ML-r2SCAN+rVV10 gives a BP (111)B (F-43m)/Er2O2Se (0001) (P-3m1) stack (remark: this method failed a lab check) a work of separation W_sep of 1.51 J m-2.